The numbers that follow are not calculations or measurements: all are machine-learned estimates of what the specified method would give. Some random noise has been added.

If ML-estimated r2SCAN is used for the Cd(0001)/B-ended aluminium diboride-type NbB2(0001) stack with an amount of H equivalent to 3/4 ML between the layers (remark: not checked against measurements), the resulting relaxed work of separation (impurity left on the energetically preferred surface) is 0.4 J/m2.
Note on Al3Sc(111) bonded to Sn-ended 211 MAX-type Zr2SnC(0001) with B at an areal density of 6.3 nm^-2 in between (remark: not checked against measurements): work of separation after relaxation with ML-estimated r2SCAN is 1.1 J/m2.
For reference, the ML-estimated r2SCAN+rVV10 impurity-modified work of separation for Co(0001) on Ga2O3(100) (β-gallia structure) with Cl at 0.40 monolayer coverage between them (remark: this method failed a lab check: a work of adhesion's change between two substrates) is 0.4 J/m2.
For a system consisting of the Y(0001)/MgO(001) (rock salt structure) interface with 1.4e15 F atoms per square centimetre (remark: this method failed a lab check: a work of adhesion's change between two substrates), the ML-estimated r2SCAN+rVV10 work of separation after relaxation is 0.86 J/m².
Question: For an interface holding 7.6 S atoms per square nanometre between Ag(111) and MoSi2(001) (molybdenum disilicide structure) (remark: not checked against measurements), what is the relaxed separation work (lower of the values for leaving the impurity on the film or on the substrate) in ML-estimated r2SCAN? Answer: 0.3 J/m2.
The ML-estimated r2SCAN+rVV10 prediction for the interfacial work of separation (both surfaces relaxed, impurity retained by the one that binds it more strongly) of Zn(0001) bonded to V-ended A15-type V3Si(111) with 10.6 P atoms per square nanometre in between (remark: this method has passed no lab check, and failed one on pairs that react) is 1.00 J/m2.
The ML-estimated r2SCAN+rVV10 number for the relaxed work of separation (impurity left on the energetically preferred surface) of a layer of Au(111) on a substrate of Si-ended La2SiO5(010) (X1 oxyorthosilicate structure) with 1.1e15 atoms/cm² of H sandwiched between them (remark: this method failed a lab check: a work of adhesion's change between two substrates) is 0.5 J/m2.
If you need the impurity-modified work of separation for a layer of Sr(001) on a substrate of rock salt-type TiC(001) with 2.7 atoms/nm² of S sandwiched between them (remark: this method has passed no lab check, and failed one on pairs that react), ML-estimated r2SCAN+rVV10 gives about 0.7 J/m².
Turning to Ag(001) in contact with GeO2(100) (rutile structure) across an interface containing Cl at an areal density of 4.0 nm^-2 (remark: not checked against measurements), the ML-estimated r2SCAN work of separation (relaxed, with the impurity staying on whichever surface gives the lower energy) amounts to 0.07 J/m².
